Values estimated by a neural network for materials that may not exist (not first-principles results)

[ML-r²SCAN and r²SCAN+rVV10] K₃LaY₂Te₆ (space group C2/m): clamped-ion dielectric permittivity ε(∞) = 5.83